Estimates, from a fitted model

Columns: ML-estimated band gap [eV]; ML-estimated Young's modulus [GPa]; ML-estimated highest optical phonon frequency [cm^-1]; ML-estimated incompressibility [GPa]; ML-estimated thermal conductivity [W/(cm K)]
Al0.9Ga0.1AgTe2 is 2.1, 46, 322, 44, 0.010
Rb1.54Co0.4Ti7.6O16 is 2.6, 160, 909, 140, 0.020
O4 S3 Y4 is 2.8, 120, 565, 100, 0.046
Te0.6Ge1.4VAlO8 is 3.2, 90, 1015, 54, 0.027
ScNa0.25Li0.75O2 (space group P63/mmc) is 6.0, 180, 657, 110, 0.050
Br1 Cs3 Mo1 O4 is 4.3, 25, 886, 20, 0.008
Ga1 I1 S4 Sr3 is 3.5, 56, 387, 42, 0.009
Cd2 Hg7 Na4 S19 Si4 is 2.7, 41, 567, 37, 0.0055
Rb2Zr0.8Sn0.2Cl4Br2 is 3.4, 18, 324, 13, 0.0054
KPS2 is 2.6, 19, 546, 15, 0.018
Al3 Cu1 Se4 Sn1 (space group P21/c) is 1.6, 57, 395, 47, 0.015
Rb2S4.4Se0.6 (space group P212121) is 2.3, 20, 489, 15, 0.0076
K0.05Ag0.95BiP2Se6 (space group R-3) is 1.4, 35, 458, 31, 0.012
SbSBr0.2Cl0.8 (space group Pnma) is 2.2, 32, 335, 24, 0.010
Cs0.95K0.05AuI3 is 1.1, 17, 179, 14, 0.0048
Cu2ZnSn0.6Si0.4Se4 is 1.3, 70, 389, 64, 0.022